Values estimated by a neural network (not first-principles results):

the β-Al<sub>0.25</sub>In<sub>0.5</sub>Ga<sub>1.25</sub>O<sub>3</sub>/β-Ga<sub>1.25</sub>Al<sub>0.75</sub>O<sub>3</sub> heterojunction, (001) orientation, at the in-plane lattice constant of β-Ga<sub>2</sub>O<sub>3</sub> was studied in an ML model of a dielectric-dependent hybrid+SOC (remark: this method failed a lab check), where its electron barrier from the first layer into the second equals 0.82 eV.
Within an ML model of a dielectric-dependent hybrid+SOC, the Ag<sub>0.5</sub>K<sub>0.5</sub>SbO<sub>3</sub>/AgNbO<sub>3</sub> heterojunction, (001) orientation, at the in-plane lattice constant of NdScO<sub>3</sub> (remark: this method failed a lab check) is found to have an electron barrier from the first layer into the second of 1.36 eV.
Within an ML model of a dielectric-dependent hybrid+SOC, the β-Ga<sub>1.25</sub>Al<sub>0.75</sub>O<sub>3</sub>/β-Ga<sub>0.75</sub>Al<sub>1.25</sub>O<sub>3</sub> heterojunction, (001) orientation, at the in-plane lattice constant of β-Ga<sub>2</sub>O<sub>3</sub> (remark: this method failed a lab check) is found to have an electron barrier from the first layer into the second of 0.46 eV.
PbZr0.25Ti0.75O3/LaYO3 on BaSn0.5Ti0.5O3(001) was studied in an ML model of a dielectric-dependent hybrid+SOC (remark: this method failed a lab check), where its electron barrier from the first layer into the second equals 3.46 eV.
the SrZrO<sub>3</sub>/YLu<sub>0.25</sub>In<sub>0.75</sub>O<sub>3</sub> heterojunction, (001) orientation, at the in-plane lattice constant of K<sub>0.5</sub>Ag<sub>0.5</sub>Ta<sub>0.75</sub>Sb<sub>0.25</sub>O<sub>3</sub> was studied in an ML model of a dielectric-dependent hybrid+SOC (remark: this method failed a lab check), where its electron barrier from the first layer into the second equals 0.10 eV.
β-Al1.5In0.5O3/β-Al0.5In0.25Ga1.25O3 on β-Sc2O3(010) was studied in an ML model of a dielectric-dependent hybrid+SOC (remark: this method failed a lab check), where its electron barrier from the first layer into the second equals -0.58 eV.
BiGaO3/BiAlO3 on LSAT(001) was studied in an ML model of a dielectric-dependent hybrid+SOC (remark: this method failed a lab check), where its electron barrier from the first layer into the second equals -0.74 eV.
the Y<sub>0.5</sub>La<sub>0.5</sub>InO<sub>3</sub>/LaGaO<sub>3</sub> heterojunction, (001) orientation, at the in-plane lattice constant of PbZr<sub>0.25</sub>Hf<sub>0.75</sub>O<sub>3</sub> was studied in an ML model of a dielectric-dependent hybrid+SOC (remark: this method failed a lab check), where its electron barrier from the first layer into the second equals 0.36 eV.